Estimates, from a fitted model

Table. ML-estimated thermal conductivity k [W/(m K)].
Cs3Bi2Br6Cl3 is 0.220
LiY0.99Er0.01F4 is 5.6
La2GdTaO7 is 1.11
PBrF2 is 1.32
Al0.3Ga0.7P is 29.7
MnSi2 is 10.3
H18C25Sb is 4.37
La2Te4Hg is 0.69
Cu0.7125Au0.0375Ag0.2InTe2 [I-42d] is 1.70
Cd2Ge [Fm-3m] is 17.6
Ag12As4S13 is 0.332
Nb2FeS4 is 3.01
AgPb2Cl5 is 0.381
Ge0.8Ba0.2S [Fm-3m] is 0.81
CdI3Tl is 0.323
germanium carbide is 536